- Cu2SnTeO2(110) surface (Cmc2_1): ML-r2SCAN+rVV10 azimuthally averaged tensile surface stress -0.1 N/m
- BaPoSiS4(10-1) surface (P2_1/m): ML-r2SCAN+rVV10 azimuthally averaged tensile surface stress 0.1 N/m
- K3RbAl3Ga intermetallic (P6_3cm), (20-21) facet: ML-r²SCAN azimuthally averaged tensile surface stress 0.2 N/m
- Rb3MnRh2Sn5O16(10-1) surface (P-1): ML-r²SCAN azimuthally averaged tensile surface stress 0.7 N/m
- Li2RhAl intermetallic (F-43m), (100) facet: ML-r²SCAN azimuthally averaged tensile surface stress 1.2 N/m
- yttrium germanide (YGe) (P-1), (010) facet: ML-r²SCAN azimuthally averaged tensile surface stress 0.9 N/m
- sodium bismuth plutonium sulfide (Na3Bi2PuS6) (C2/m), (10-1) facet: ML-r2SCAN+rVV10 azimuthally averaged tensile surface stress 0.4 N/m
- La3Sn3Bi2P (Pnma), (101) surface: ML-r²SCAN azimuthally averaged tensile surface stress 0.6 N/m
- gadolinium boride (GdB) (Cmcm), (010) facet: ML-r²SCAN azimuthally averaged tensile surface stress 1.0 N/m
- titanium tungsten nitride (TiWN2) (P4/mmm), (110) facet: ML-r²SCAN azimuthally averaged tensile surface stress 4.9 N/m
- strontium gold germanide (SrAuGe3) (I4mm), (100) facet: ML-r²SCAN azimuthally averaged tensile surface stress 1.4 N/m
- Sc6PN3O7(150) surface (Cmcm): ML-r²SCAN azimuthally averaged tensile surface stress 1.6 N/m
- SrZnAsF(102) surface (P4/nmm): ML-r²SCAN azimuthally averaged tensile surface stress 0.9 N/m
- lanthanum nickel silicide (LaNi2Si2) (I4/mmm), (103) facet: ML-r²SCAN azimuthally averaged tensile surface stress 0.4 N/m
- hafnium aluminum carbide (Hf2Al3C4) (P6_3/mmc), (10-11) facet: ML-r²SCAN azimuthally averaged tensile surface stress 1.2 N/m
- LaIrSn2 intermetallic (Cmcm), (010) facet: ML-r²SCAN azimuthally averaged tensile surface stress 1.0 N/m
- TiAl intermetallic (P4/nmm), (001) facet: ML-r²SCAN azimuthally averaged tensile surface stress 1.9 N/m
- MnFe2Bi2Sb4O12 (P21/c), (012) surface: ML-r2SCAN+U azimuthally averaged tensile surface stress 0.2 N/m
- molybdenum boride (MoB) (Cmcm), (111) facet: ML-r²SCAN azimuthally averaged tensile surface stress 4.2 N/m
- Cd2Ti2As3P(101) surface (C2): ML-r²SCAN azimuthally averaged tensile surface stress 1.0 N/m
- CsVO(SO4)2(100) surface (P2_1/c): ML-r²SCAN azimuthally averaged tensile surface stress 0.1 N/m
- lithium samarium osmium iodide (LiSm2OsI6) (P2_1/c), (011) facet: ML-r²SCAN azimuthally averaged tensile surface stress 0.1 N/m
- aluminum antimonide (AlSb) (P6_3mc), (11-20) facet: ML-r2SCAN+rVV10 azimuthally averaged tensile surface stress 0.5 N/m
- CaSeO3(11-1) surface (P2_1/m): ML-r²SCAN azimuthally averaged tensile surface stress 0.7 N/m